These calculated values have been blurred a little, so none is exact

| crystal | space group | case | functional | remark | result |
|---|---|---|---|---|---|
| monoclinic ZrO2 | - | tantalum replacing a zirconium atom next to an extra, interstitial hydrogen atom | approximate HSE06 | - | binding energy at E_F = the host's own trapped hole's level 0.18 eV |
| 2H-WS2 | P63/mmc | substitutional Cl on the S sublattice | approximate HSE06 | at or just beyond a band edge in HSE06 | ε(0/-1) − E_V 1.65 eV |
| Si-I | - | Sb_Si-N_i complex | approximate HSE06 | - | binding energy (attraction positive) for Sb_Si(+1) + N_i(0) → Sb_Si–N_i(+1) 0.02 eV |
| Hf0.5Zr0.5O2 in hafnia's polar orthorhombic form, with Hf and Zr in alternate (001) planes | - | Mg replacing a Hf atom beside Al replacing a Hf atom | approximate HSE06 | the host may rearrange around Al_Hf–Mg_Hf(0); the host may rearrange around Al_Hf–Mg_Hf(-1) | energy of the 0/-1 transition above the valence band top 1.33 eV |